Machine-learning estimates, not calculations

* C2/c Ta2O5(100) on I41/amd ScPO4(110): ML-estimated r2SCAN+rVV10 work of separation per unit area 1.1 J m⁻²
* P6₃/mmc Ti₂InN(101̄0)/Imma BaAg₂(011) junction: ML-estimated r2SCAN+rVV10 work of separation per unit area 0.9 J m⁻²
* Fm-3m LaMg3(100) on P4/mmm TaRu(110): ML-estimated r2SCAN+rVV10 work of separation per unit area 2.6 J m⁻²
* P213 PtAl(111) on P-3m1 CaMg2N2(0001): ML-estimated r2SCAN+rVV10 (remark: this method failed a lab check: work of separation) work of separation per unit area 2.1 J m⁻²
* Fd3̄m LiZn(111)/Pm3̄m TiRe(110) junction: ML-estimated r2SCAN+rVV10 work of separation per unit area 2.7 J m⁻²
* Pnnm PtGe₂(101)/P3̄m1 Sc₂C(011̄1) junction: ML-estimated r2SCAN+rVV10 work of separation per unit area 2.7 J m⁻²
* P6₃/mmc NbSe₂(0001)/P4₂/mnm V₈N(110) junction: ML-estimated r2SCAN+rVV10 work of separation per unit area 2.7 J m⁻²
* Ag(001) on MgF2(101) (rutile structure): ML-estimated r2SCAN+rVV10 (remark: this method failed a lab check: a work of adhesion's change between two substrates) interface separation energy 0.5 J m⁻²
* I4/mcm V5Si3(101) on Pmmn Cu3Sn(100): ML-estimated r2SCAN+rVV10 work of separation per unit area 3 J m⁻²
* Y(0001)/HfSi₂(111) stack: ML-estimated r2SCAN+rVV10 (remark: this method has passed no lab check, and failed one on pairs that react) interface separation energy 3.2 J m⁻²
* P63/mmc Nb2AlC(0001) on F-43m SiC(111)A: ML-estimated r2SCAN+rVV10 (remark: this method failed a lab check: work of separation) work of separation per unit area 5.4 J m⁻²
* Fm-3m KBr(100) on C2/m SrBi2O4(100): ML-estimated r2SCAN+rVV10 work of separation per unit area 0.2 J m⁻²